{"formula": "KAcScTaO6", "sg": "P21", "xc": "ML-r2SCAN+U", "estimated min. direct gap [eV]": 4.28}
{"formula": "C4Li3Ti", "sg": "Cmcm", "xc": "ML-r²SCAN", "electron polaron mass [mₑ]": 0.82}